The ML-estimated forbidden gap of K2Zn2.1Mg0.9S4 takes the value 3.8 electronvolts.